Estimated by a model fitted to DFT

compound  functional  remark  work of separation [J/m²]
body-centered cubic Ta(100)/orthorhombic Cu$_{3}$Ge(001) stack  surrogate r2SCAN+rVV10  -  3.78
trigonal Sb$_{2}$Te(0001)/tetragonal CsAgO(110) stack  surrogate r2SCAN+rVV10  this method failed a lab check: work of separation  0.31
P6/mmm ZrB2(11-20) on P63/mmc Hf3Al3C5(0001)  surrogate r2SCAN+rVV10  -  3.16
cubic ScPt$_{3}$(110)/δ-TaNi$_{3}$(010) stack  surrogate r2SCAN+rVV10  -  4.68